Machine-learning estimates, not calculations

With ML-estimated r²SCAN+rVV10, we obtain for Pm-3m TmTl(111) on Pm-3m VIr3(110) an interfacial work of separation of 3.93 J/m².